According to ML-r2SCAN+rVV10 with HSE06 band edges, an antimony (0001) contact to monolayer tungsten disulfide (remark: this method failed a lab check) has a Schottky barrier to the conduction band of 0.4 eV. At the ML-r2SCAN level, Cu with Bi in solid solution (400 K) shows a grain boundary segregation free energy of -1.0 eV. According to ML-r2SCAN+rVV10, a (120)-oriented surface of orthorhombic S4SnSrZn (Fdd2, No. 43) has an E_surf of 0.6 J/m². At the ML model of a learned potential level, amorphous Si46Ta31La23 oxide shows a dens. of 4.9 g/cm³. According to ML-r2SCAN, La3Sn7 on top of aluminum nitride (0001) has an interface energy E_int of 1.4 J/m². At the ML-r2SCAN level, Al and Si on each other's sites in Li2Al2SiO6 (C222) (charge: 0) shows an energy cost of swapping two nearby atoms of 1.0 eV. At the ML model of the study of a defect (r2SCAN, against HSE06's band edges, with one trapped carrier's self-interaction removed) level, interstitial Co (Co_i) in orthorhombic AlC4NSi4 (Pmc21, No. 26) (remark: further charges may be stable) shows a defect formation enthalpy at mid-gap EF under the growth conditions most favourable to the defect of 5.3 eV. At the ML-r2SCAN level, trigonal ordered ScHf1.5Zr0.5N3 (P3m1, No. 156) shows a bulk resistivity at room temperature of 21 uOhm cm. At the ML-r2SCAN with HSE06 band edges level, Cl on S's site in BiRhS (P213) (remark: further charges may be stable) shows a (+1/0) thermodynamic transition level above the valence band edge of 0.9 eV. According to ML-r2SCAN, a (010)-oriented surface of monoclinic FO2V (Cc, No. 9) has an E_surf of 0.4 J/m². According to ML-PBEsol, the (112) surface of Hf2Ni9Ge (P4/mmm) has a work function of 4.8 eV. According to ML-r2SCAN+rVV10, LiInGeS4 (I-4) has an incompressibility of 31 GPa. According to ML-r2SCAN, the In3Zr/a-SiO2 interface (remark: a learned potential made the glass) has an unrelaxed interfacial separation energy per unit area of 0.1 J/m². At the ML-r2SCAN level, the (010) surface of KTa3O8 (C2/c) (from the bulk band edges) shows an ionisation energy of 6.7 eV. According to ML-r2SCAN, a neutral F vacancy (V_F) in orthorhombic F4Pt (Fdd2, No. 43) (in the fluorine-rich limit) has an E_form of 2.5 eV. According to ML-r2SCAN, Be3V on amorphous Al2O3 (remark: a learned potential made the glass) has an unrelaxed interfacial separation energy per unit area of 2.6 J/m². According to ML-r2SCAN+rVV10, the (001) surface of Cu2ZnHfS4 (I-42m) has an E_surf of 0.5 J/m². At the ML-r2SCAN level, Al24VB7N32 (P1) shows an ε(0) of 9. According to ML-r2SCAN+rVV10 with HSE06 band edges, Sr-ended strontium stannate (010) covered by antimony (0001) has a Schottky barrier to the conduction band of 1.5 eV. At the ML-HSE06 level, monoclinic Br8ClFe2 (C2/m, No. 12) shows an estimated bandgap energy of 0.2 eV. According to ML-r2SCAN, amorphous Hf93Te7 oxide (remark: a learned potential made the glass) has an ε(0) of 19. At the ML-r2SCAN level, tetragonal Al8MgNi4 (I4/mmm, No. 139) shows a shear modulus G of 82 GPa. At the ML-HSE06+D3 level, a neutral Se vacancy (V_Se) in triclinic Ca3K4Se12Sn (P-1, No. 2) (in the selenium-rich limit) shows an E_form of 0.5 eV. According to ML-r2SCAN, hexagonal Ba4In3Mg (P-62m, No. 189) has an incompressibility of 21 GPa.